formula & space group & system & theory & result \\
\hline
Re(0001) on ThO2(111) (fluorite structure) & - & - & ML-r2SCAN+rVV10 with HSE06 band edges & n-type Schottky barrier height 2.26 eV \\
Sc₁₅Al₄InN₂₀ & P2₁, No. 4 & - & ML-HSE06 & predicted band gap 1.95 eV \\
Fe₁₆Ni₁₃ & I4̄3m, No. 217 & (110) facet & ML-RPBE & hydrogen adsorption energy calculated with the RPBE functional -0.46 eV \\
Zr3Zn3O & Fd-3m & - & ML-r2SCAN & G 80 GPa \\